Learned estimates of DFT results for real and hypothetical materials (not simulated directly).

Q: What does ML-DFT-PBEsol give for the (11-20) surface of Ba6Na10Sr6Ca (R-3m)?
A: The vacuum work function is 2.58 eV.

Q: What does ML-r2SCAN+rVV10 with HSE06 band edges give for the TaN(100)/1L Bi2Se3 contact (remark: this method failed a lab check)?
A: The n-type barrier height is -0.76 eV.

Q: What does ML-r2SCAN+rVV10 give for Cr(110) on SiC(11−20) (4H type) (remark: this method failed a lab check)?
A: The work of separation is 3.66 J m⁻².

Task: estimate the ML-DFT (r2SCAN) result for Ni4 O1 Sc16 Se1 (#12).
Answer: bulk modulus 77 GPa

Task: estimate the ML-DFT-PBEsol result for the (112) Ag4 K7 surface (#12).
Answer: surface energy γ 0.16 J m⁻²

Q: What does ML-DFT (r2SCAN) give for Yb2Ta2Pd2O9 (Pm-3m)?
A: The bulk modulus is 191 GPa.

Q: What does ML-DFT (r2SCAN) give for the (110) Ni6 Sb1 Y12 surface (#204)?
A: The E_ads of OH (r2SCAN) is -2.81 eV.

Q: What does ML-RPBE give for the (0001) surface of ScRu2 (P63/mmc)?
A: The RPBE ΔE_ads(*O) is -1.38 eV.

Q: What does ML-r2SCAN+rVV10 with HSE06 band edges give for the orthorhombic BaBr2(100)/hexagonal MoSe2(0001) heterojunction?
A: The VBO (BaBr2 relative to MoSe2) is -2.20 eV.

Q: What does ML-DFT (r2SCAN) give for the (010) surface of BaLa3Y2ScPbO12 (P21)?
A: The surface energy γ is 1.12 J m⁻².

Task: estimate the ML-DFT (r2SCAN) result for the (11-20) B1 Cu3 S4 surface (#188).
Answer: vacuum work function 5.71 eV

Task: estimate the ML-DFT (r2SCAN) result for CrGa4Ge (C2/m).
Answer: room-temperature resistivity 51 uOhm cm

Task: estimate the ML-r2SCAN+rVV10 result for Rb2NaIn3H12 (I41/a) (remark: without LO-TO splitting).
Answer: highest optical phonon frequency at Γ 1811 cm-1

Q: What does ML-RPBE give for the (10-12) Hf1 Ni2 Sb1 surface (#194)?
A: The OH adsorption energy (RPBE) is -1.45 eV.

Task: estimate the ML-r2SCAN with HSE06's shift result for amorphous B66Mg34 oxynitride with 29% N (remark: a learned potential made the glass; this method failed a lab check).
Answer: predicted Tauc bandgap E_g 5.40 eV

Q: What does ML-r2SCAN+rVV10 give for amorphous titanium-silicon-selenium (22 at.% Ti, 51 at.% Si and 27 at.% Se) (remark: a learned potential made the glass)?
A: The E is 75 GPa.

Task: estimate the ML-r2SCAN+rVV10 with HSE06 band edges result for the chlorine interstitial in In1 Sb1 Se1 (#6) (at the defect's most favorable μ limit) (remark: further charges may be stable).
Answer: defect formation energy E^f for a mid-gap Fermi level 1.30 eV

Task: estimate the ML-r2SCAN+rVV10 result for amorphous In23.9Hf9.3Ge4.1O62.7 (remark: a learned potential made the glass).
Answer: E 112 GPa

Q: What does ML-r2SCAN+rVV10 give for Au4 Pr3 Sr2 (#71) (remark: 4f levels left out)?
A: The predicted band gap E_g is 0.00 eV.

Q: What does ML-DFT (r2SCAN) give for the (001) N6 Sr4 Ta1 V1 surface (#11) (from the bulk band edges)?
A: The ionization energy is 3.21 eV.

Q: What does ML-DFT (r2SCAN) give for As4 V1 Zn1 (#8)?
A: The predicted band gap E_g is 0.00 eV.

Q: What does ML-hybrid DFT (HSE06) give for the (001) Ba1 In4 O14 Sm4 Zn1 surface (#3) (from the bulk band edges) (remark: 4f levels left out)?
A: The ionization energy is 5.68 eV.

Q: What does ML-DFT (r2SCAN) give for Sr/Ga2AsSb(110)?
A: The interfacial energy is -2.41 J m⁻².

Q: What does ML-r2SCAN+rVV10 give for Ba4 Cu1 Zn1 (#123)?
A: The ΔE_f is -0.05 eV per atom.